A fitted model's guesses for possibly hypothetical materials (not calculations)

ML-r²SCAN+rVV10 run on LaCaPTe (space group R3m) finished: frequency of the uppermost LO branch as q → 0 = 289 1/cm
ML-r²SCAN+rVV10 run on rhombohedral KSmS₂(0001) on top of cubic CaS(100) finished: interface dipole = -0.43 eV